Neither calculated nor measured, every value below is a machine-learned model's estimate of what the named method would find. Some random noise has been added.

Evaluating the neutral complex binding energy for a single As vacancy immediately neighbouring substitutional Bi on the In site in InGaAs2 (P-4m2) with ML-estimated HSE06 gives 1.4 eV.
Note on Ga substituting for Ge and Ag at a site normally held by Si in adjacent positions in the SiGe lattice: binding energy (neutral pair relative to its separate neutral parts, positive if bound) with ML-estimated HSE06 is 0.7 eV.
The ML-estimated r2SCAN prediction for the relaxed separation energy per unit area of Ti-ended tetragonal perovskite-type PbTiO3(100) coated with Ru(0001), with 8.4 atoms/nm² of F at the boundary (remark: not checked against measurements) is 0.8 J/m2.
Applied to the Os(0001)/delafossite-type PdCoO2(01-12) interface after the addition of an amount of C equivalent to 1/4 ML (remark: not checked against measurements), ML-estimated r2SCAN gives the impurity-modified work of separation as 1.6 J/m².
The ML-estimated HSE06 data give the pair stabilization energy (energy saved by combining two neutral defects into a neutral complex) for the 1NN complex of an interstitial Li atom with Sb substituting for O in quartz-type GeO2 as 2.1 eV.
The ML-estimated HSE06 number for the pairing energy (isolated neutral defects minus neutral pair, positive if bound) of the nearest-neighbour configuration of the C-on-La substitution and the Cl interstitial in hexagonal La2O3 is 3.5 eV.
